Machine-learning estimates for real and hypothetical materials (not simulated directly):

Calculations on Sr3Ho2O6 (space group I4/mmm) with ML-r2SCAN+U shifted to the HSE06 gap yield a n(E ⊥ c) at 589 nm of 1.89.
Calculations on AgVS2 (space group Pmmn) with ML-r2SCAN shifted to the HSE06 gap yield a long-wavelength Δn of 0.74.